These calculated values have been blurred a little, so none is exact.

We consider C on O's site next to La on Hf's site in HfZrO4 (Pc, an ordered alloy) (remark: C_O–La_Hf(+3) may not be converged), for which the approximate HSE06 metastable (+3/+4) transition level below the conduction band is 3.30 eV.
Based on approximate HSE06, the metastable (-1/0) acceptor level below the conduction band for an O interstitial next to a H interstitial in beta-silicon nitride (P6$_{3}$/m) (remark: the host may rearrange around H_i–O_i(-1)) is estimated at 4.6 eV.
Here the metastable (-3/-2) triple acceptor level below the conduction band for Ge on Zr's site next to Y on Zr's site in monoclinic ZrO2 (P21/c) is given by approximate HSE06 as about 1.65 eV.
The metastable (+1/+2) double donor level below the conduction band that approximate HSE06 assigns to Si at the Al position next to Si at the Al position in alpha-alumina is about 1.31 eV.
For a H interstitial next to an O-site vacancy in cassiterite (tin dioxide) (remark: the atom fills the vacancy), the metastable (+1/+2) double donor level below the conduction band at the approximate HSE06 level of theory is about 1.28 eV.
For Ge at the Zr position next to Ca at the Zr position in monoclinic zirconia, approximate HSE06 gives the metastable (-2/-1) double acceptor level below the conduction band as 4.04 eV.
In the approximate HSE06 description of Mg on Si's site next to Sn on Si's site in alpha-quartz SiO2 (P3221) (remark: the host may rearrange around Mg_Si–Sn_Si(0)), the metastable (0/+1) donor level below the conduction band is about 7.58 eV.
Property: metastable (+1/+2) double donor level below the conduction band; system: N at the O position next to B at the Si position in hafnon (hafnium silicate) (remark: B_Si–N_O(+1) has rearranged away from the named sites); approximate HSE06 value: about 6.10 eV.
The approximate HSE06 number for the metastable (0/+1) donor level below the conduction band of F on O's site next to F on O's site in wurtzite BeO (P63mc) is 3.28 eV.
Approximate HSE06 predicts the metastable (0/+1) donor level below the conduction band for F at the C position next to B at the C position in 4H-silicon carbide to be 1.92 eV.
With exchange and correlation described by approximate HSE06, the metastable (+1/+2) double donor level below the conduction band for Sr on Hf's site next to a vacancy of O in HfO2 (Pca21) (remark: the host may rearrange around Sr_Hf–v_O(+2)) is 5.28 eV.
Here the metastable (+1/+2) double donor level below the conduction band for N at the O position in rock-salt magnesium oxide is given by approximate HSE06 as 6.47 eV.
The approximate HSE06 prediction for the metastable (-2/-1) double acceptor level below the conduction band of a H interstitial next to Y at the Zr position in monoclinic zirconia is 1.7 eV.
For P at the Si position next to N at the O position in hafnon (hafnium silicate), the approximate HSE06 metastable (-2/-1) double acceptor level below the conduction band is 1.99 eV.
We report the approximate HSE06 metastable (+1/+2) double donor level below the conduction band for Ge at the Ga position next to F at the N position in wurtzite gallium nitride as about 1.22 eV.
Within approximate HSE06, the metastable (-2/-1) double acceptor level below the conduction band for Ba on Hf's site next to Sc on Hf's site in monoclinic HfO2 (P21/c) (remark: the host may rearrange around Ba_Hf–Sc_Hf(-1)) comes to about 3.25 eV.
The approximate HSE06 functional places the metastable (+3/+4) transition level below the conduction band for C on O's site next to interstitial H in alpha-Al2O3 (R-3c) at about 7.01 eV.
